Machine-learning estimates, not calculations

crystal; theory; remark; work of separation [J/m²]
YGe3(010) on top of Pt2Si3(0001); ML-predicted r2SCAN+rVV10; -; 2.68
MnAl(201) on top of TiGe2(010); ML-predicted r2SCAN+rVV10; -; 2.59
Pnma TiB(001) on Fm-3m Au(110); ML-predicted r2SCAN+rVV10; -; 3.74
P21/m Nb2Se3(10-1) on R-3m PtCoO2(0001); ML-predicted r2SCAN+rVV10; -; 2.88
RbCl(100) on top of CaF2(111); ML-predicted r2SCAN+rVV10; -; 0.25
Cr2AlC(0001) on top of Ca2Nb2O7(110); ML-predicted r2SCAN+rVV10; this method failed a lab check: work of separation; 1.23
RuO2(101) on top of CdBr2(0001) [4H polytype]; ML-predicted r2SCAN+rVV10; this method failed a lab check: work of separation; 0.31
Pm-3n Nb3Sn(100) on Im-3m Fe(100); ML-predicted r2SCAN+rVV10; -; 3.72
film of Ba(110) on Hf-terminated SrHfO3(101); ML-predicted r2SCAN+rVV10; this method failed a lab check: a work of adhesion's change between two substrates; 1.42
InN(11-20) on top of MgGeAs2(001); ML-predicted r2SCAN+rVV10; -; 2.21
P63/mmc Zr(10-11) on Fm-3m DyH2(110); ML-predicted r2SCAN+rVV10; -; 2.21
Fm-3m Ag(110) on Pm-3m Ti3AlN(100); ML-predicted r2SCAN+rVV10; -; 2.4